Learned estimates of DFT results (not simulated directly).

Q: What does ML-r²SCAN give for LaCo6Ga6 (space group Immm)?
A: The estimated band gap is 0.0 eV.

Task: estimate the ML-r²SCAN result for ZrTiW2Te2 (space group P-4m2).
Answer: estimated band gap 0.0 eV